A fitted model's guesses for possibly hypothetical materials (not calculations):

La6Zn2Fe (Immm, no. 71) | ML-DFT (r2SCAN) | interband contribution to ε2 at 5 eV: 4.61
CaSc5Bi6 (C2/m, no. 12) | ML-r2SCAN+rVV10 | interband contribution to ε2 at 5 eV: 7.77
Sr2AgSbC (P4/mmm, no. 123) | ML-r2SCAN+rVV10 | interband contribution to ε2 at 5 eV: 5.17
Y3RhIr2Ag3 (P-62m, no. 189) | ML-DFT (r2SCAN) | interband contribution to ε2 at 5 eV: 6.34
AgRh4Au8 (F-43m, no. 216) | ML-r2SCAN+rVV10 | interband contribution to ε2 at 5 eV: 5.55
La8CuAg2 (C2/m, no. 12) | ML-DFT (r2SCAN) | interband contribution to ε2 at 5 eV: 4.26
NbPt3Ga2 (P6_3/mmc, no. 194) | ML-DFT (r2SCAN) | interband contribution to ε2 at 5 eV: 10.2
Ca2Au9Zn3 (C222, no. 21) | ML-DFT (r2SCAN) | interband contribution to ε2 at 5 eV: 5.28
Sr6Zn3Cd5Ge2Mo2 (C2/m, no. 12) | ML-DFT (r2SCAN) | interband contribution to ε2 at 5 eV: 4.20
Y2SiBr (P6_3/mmc, no. 194) | ML-DFT (r2SCAN) | interband contribution to ε2 at 5 eV: 6.28
Zn2CoCuAu28 (P4/mmm) | ML-DFT (r2SCAN) | interband contribution to ε2 at 5 eV: 4.92
LiWRh2 (P4/mmm, no. 123) | ML-DFT (r2SCAN) | interband contribution to ε2 at 5 eV: 9.9
Sc2Ti2Rh (I4/mmm, no. 139) | ML-DFT (r2SCAN) | interband contribution to ε2 at 5 eV: 8.19
Ca3Ag4Si2 (C2/m, no. 12) | ML-DFT (r2SCAN) | interband contribution to ε2 at 5 eV: 4.90
PdAuSi2 (P-3m1, no. 164) | ML-DFT (r2SCAN) | interband contribution to ε2 at 5 eV: 6.99
MgNbZn6 (P4/mmm, no. 123) | ML-DFT (r2SCAN) | interband contribution to ε2 at 5 eV: 7.32
La2In2Sb2Ru5Rh5 (C2/m, no. 12) | ML-DFT (r2SCAN) | interband contribution to ε2 at 5 eV: 8.03
Np3Pd20Sn6 (Cmmm, no. 65) | ML-DFT (r2SCAN) | interband contribution to ε2 at 5 eV: 7.08
Ca2MgCu4Y3 (P-4m2, no. 115) | ML-DFT (r2SCAN) | interband contribution to ε2 at 5 eV: 4.70
CaPt2 (P6_3/mmc, no. 194) | ML-DFT (r2SCAN) | interband contribution to ε2 at 5 eV: 5.76
Tm8Hf2Al15Ga15 (P-1, no. 2) | ML-DFT (r2SCAN) | interband contribution to ε2 at 5 eV: 7.77
Hf2Ir4GaSn3 (P-4m2, no. 115) | ML-DFT (r2SCAN) | interband contribution to ε2 at 5 eV: 10.7
Rh12Zn3Ga (Ima2) | ML-DFT (r2SCAN) | interband contribution to ε2 at 5 eV: 5.51
Ti5MoAl2 (Amm2, no. 38) | ML-DFT (r2SCAN) | interband contribution to ε2 at 5 eV: 7.55
SrAg3In4 (P4/mmm, no. 123) | ML-DFT (r2SCAN) | interband contribution to ε2 at 5 eV: 2.80
ScRu2RhGa4 (R-3m, no. 166) | ML-DFT (r2SCAN) | interband contribution to ε2 at 5 eV: 7.74
Ca2Y2Mg3Sc2 (Pbca, no. 61) | ML-DFT (r2SCAN) | interband contribution to ε2 at 5 eV: 3.77
TiTa4W3 (Pmmm, no. 47) | ML-DFT (r2SCAN) | interband contribution to ε2 at 5 eV: 18.2
Ca2Mn3Sn (R-3m, no. 166) | ML-DFT (r2SCAN) | interband contribution to ε2 at 5 eV: 5.97
Y3CoB7 (Cmcm, no. 63) | ML-DFT (r2SCAN) | interband contribution to ε2 at 5 eV: 8.42
Tm2Al3Si2 (R-3m, no. 166) | ML-DFT (r2SCAN) | interband contribution to ε2 at 5 eV: 8.5
Cu5Hg2Sb3Se9 (P6_3mc, no. 186) | ML-DFT (r2SCAN) | interband contribution to ε2 at 5 eV: 6.84